Please note that all values here are machine-learned estimates of the indicated method's results, not actual calculations or measurements. Some random noise has been added.

As for the hydrogen-scandium pair (H_Si–Scᵢ) in Si, the binding energy Eb for neutral defects (energy released on pairing) with estimated DFT-HSE06 comes out at 2.8 eV.
Applied to a defect pair of Ru in an interstitial position and Zn in an interstitial position in α-Ge, estimated DFT-HSE06 gives the Eb (energy cost of separating the pair) for neutral defects as 1.01 eV.
For Mg on Si's site next to interstitial Zr in zinc-blende SiGe (F-43m, an ordered alloy), estimated DFT-HSE06 gives the binding energy of the complex for neutral defects (positive = bound) as 1.7 eV.
Based on estimated DFT-HSE06, the binding energy (positive if they attract) (between neutral defects) for a pair made of a C-on-Ge substitution and a Se-on-Si substitution in zinc-blende Si0.5Ge0.5 (ordered mixed crystal) is estimated at 1.10 eV.
Method: estimated DFT-HSE06; property: Eb (neutral defects, > 0 is attractive); structure: the tin–cobalt complex (Sn_Si–Co_i) in Si-I; value: 0.1 eV.
Note on a cluster of four Ga substituted next to a vacancy in diamond-cubic germanium (Fd-3m, #227) after capturing one Zr atom in an interstitial position: sequential binding energy (energy with which the preformed neutral cluster holds one further neutral interstitial) with estimated DFT-HSE06 is 2.01 eV.
Method: estimated DFT-HSE06; property: incremental binding energy (separate cluster and interstitial minus the combined complex, all neutral); structure: the complex formed when an extra Zr atom between lattice sites joins a dopant-vacancy complex of composition Ga3V in diamond-cubic Ge (Fd-3m); value: 2.42 eV.
Within the estimated DFT-HSE06 approximation, the association energy (positive means attraction) for neutral pair from neutral constituents for the Ba-Zr pair ($\mathrm{Ba_{Ge}}$–$\mathrm{Zr_{i}}$) in α-Ge takes the value 2.4 eV.
If estimated DFT-HSE06 is used for an extra F atom between lattice sites trapped by the vacancy-centred CV cluster in diamond cubic Si (remark: all defects neutral), the resulting stepwise interstitial binding energy is 3.0 eV.
The binding energy of the added interstitial for the complex formed when the Zr_i defect joins the N3V cluster in Si (remark: all defects neutral), according to estimated DFT-HSE06, is 2.7 eV.
